These calculated values have been blurred a little, so none is exact.

As for S migration by the vacancy mechanism in AlAs (F-43m, zinc-blende, on As's site, paired with a vacancy of As, charge +2) (remark: The guest and the vacancy have formal charges of one sign, so they may repel, and be kept together only by the definition), the migration barrier (in all three dimensions) with approximate HSE comes out at 2.4 eV.
The hole barrier from the first layer into the second obtained with approximate HSE06 + SOC for the AlxGa1−xP (x = 0.375)–AlxGa1−xP (x = 0.875) heterointerface on GaP(001) is about 0.34 eV.
Approximate r²SCAN | the Mg_Hf–Sn_Hf pair in baddeleyite-type hafnium oxide | transition level above valence band (0/-2) | about 0.4 eV
For interstitial H next to interstitial O in α-Al2O3 (R-3c) (remark: the host may rearrange around H_i–O_i(-3)), the transition level above valence band (-1/-3) expected from approximate PBE0 is about 7.08 eV.
Method: approximate PBE0; property: transition level above valence band (+1/0); structure: the Hf_Al–Mg_Al pair in rhombohedral lanthanum aluminate (R-3c); value: about 0.40 eV.
For a system consisting of the In0.6875Al0.3125As0.5625Sb0.4375–aluminum antimonide heterointerface on InAs(001), the approximate HSE06 + SOC electron barrier from the first layer into the second is 0.62 eV.
The approximate r²SCAN functional places the energy relative to the main interface site (as an interstitial, in the interior of GaN) for the Al0.25Ga0.75N/GaN(0001) heterojunction with an interfacial H interstitial (2.85×10¹⁴ atoms/cm²) at -0.06 eV.
Density functional theory with approximate r²SCAN puts the vacancy formation energy for the Cu–vacancy pair moving on the Mo sublattice in bcc molybdenum (Im-3m) at 2.9 eV.
Question: For Bi in place of Ge or Si at the interface of Si0.5Ge0.5 on Si(111) (1.95×10¹⁴ per cm²) (remark: the alloy is an ordered stand-in), what is the energy relative to the main interface site (in place of Si, in the interior of Si0.5Ge0.5) in approximate r²SCAN? Answer: about 0.13 eV.
In the approximate dielectric-dependent hybrid + SOC description of the β-(AlxGa1−x)2O3 (x = 0.25)–β-Al0.75In0.5Ga0.75O3 heterointerface on β-Ga2O3(001), the electron barrier from the first layer into the second is -0.31 eV.
For Al on Hf's site next to Y on Hf's site in HfO2 (Pca21) (remark: the host may rearrange around Al_Hf–Y_Hf(+1)), the transition level above valence band (+1/0) at the approximate r²SCAN level of theory is about 0.24 eV.
At the approximate r2SCAN+rVV10 with HSE06 band edges level, the hole barrier for the h-BN monolayer/titanium ditelluride interface is about 1.65 eV.
In this work, the transition level below conduction band (+3/+2) for the W_Hf–O_i pair in monoclinic hafnium oxide (remark: W_Hf–O_i(+2) is lower with its parts further apart) at the approximate HSE level is about 5.5 eV.
With the approximate HSE functional, the binding energy (positive if they attract) (Mg_Si(0) + Sc_Si(0) → Mg_Si–Sc_Si(0)) for Mg on Si's site next to Sc on Si's site in 4H-SiC (P63mc) works out to about -0.29 eV.
The approximate HSE result for the migration barrier (within the (0 0 1) plane) of Al migration by the interstitial mechanism in SiC (P63mc, 4H, charge +3) is 2.35 eV.
